All values below are estimates from a machine-learned model of what the named method would give, not calculations or measurements. Some random noise has been added.

Going by ML-estimated r2SCAN+rVV10, the work of separation for the Mo(110)/rock salt-structured ZrN(110) stack with O at 1/2 monolayer coverage between the layers (remark: this method has passed no lab check, and failed one on pairs that react) should be 1.62 J m⁻².
Method: ML-estimated HSE; property: interstitial trapping energy (energy before capture minus energy after, neutral charge states throughout); structure: the Fe_i defect attached to a vacancy with one N on neighbouring lattice sites in α-Ge; value: 3.7 eV.
For O-terminated delafossite-structured PtCoO2(0001) covered first with 4.9 atoms of C per square nanometre and then with Au(001) (remark: this method has passed no lab check, and failed one on pairs that react), the ML-estimated r2SCAN+rVV10 relaxed separation work is about 2.1 J m⁻².
Density functional theory with ML-estimated HSE puts the complex binding energy (positive means attraction) for neutral pair from neutral constituents for a defect pair of an interstitial Ag atom and a Mo self-interstitial (Ag_i–Mo_i) in 2H-MoS2 at 0.44 eV.
Using ML-estimated HSE, we find that the interstitial-to-cluster binding energy for interstitial Ta bound to a cluster of two Ga substituted next to a vacancy in Ge (remark: all defects neutral) is 3.0 eV.
The entry for a defect pair of bismuth substituting for sulfur and a niobium interstitial (Bi_S–Nb_i) in zincblende ZnS records the ML-estimated HSE binding energy of the complex for neutral pair from neutral constituents (energy cost of separating the pair) as about 3.53 eV.
For the B-on-Si substitution at an interface site in the PtGe/Si(001) stack (remark: an idealized interface), we find the ML-estimated r²SCAN interfacial dopant segregation energy to be -0.87 eV.
